Estimates for ideal, clean interfaces

With surrogate r2SCAN+rVV10, we obtain for cubic LuRh2(100) on top of B1 KF(100) (remark: this method failed a lab check: work of separation) a work of separation of 0.98 J/m2.

Calculations on orthorhombic Zn2SnO4(010) [spinel (110)] on top of cuprite Cu2O(110) with surrogate r2SCAN+rVV10 yield a work of separation of 1.56 J/m2.

Calculations on P42/mnm V8N(110) on F-43m CdSe(100) with surrogate r2SCAN+rVV10 (remark: this method failed a lab check: work of separation) yield a work of separation of 2.71 J/m2.

With surrogate r2SCAN+rVV10, we obtain for Pm-3m TaIr3(100) on Pbca PdSe2(001) (remark: this method failed a lab check: work of separation) a work of separation of 2.58 J/m2.

Calculations on B1 HoAs(100) on top of tetragonal TiAl(110) with surrogate r2SCAN+rVV10 yield a work of separation of 2.17 J/m2.

With surrogate r2SCAN+rVV10, we obtain for tetragonal Ta3B2(110) on top of body-centered cubic Mo(110) a work of separation of 6.83 J/m2.

With surrogate r2SCAN+rVV10, we obtain for tetragonal AgLaOS(102) on top of PbFCl-type NdSF(001) a work of separation of 1.2 J/m2.

With surrogate r2SCAN+rVV10, we obtain for Fm-3m Al(110) on I41/amd YSi2(103) a work of separation of 1.38 J/m2.